Surrogate-model predictions

Calculations on the Hf vacancy as a nearest neighbour of Al occupying one Hf site in polar orthorhombic HfO2 (space group Pca21) with ML-estimated HSE06 (remark: shallow levels aren't counted) yield a 0/-1 level, VBM-referenced of 1.27 eV.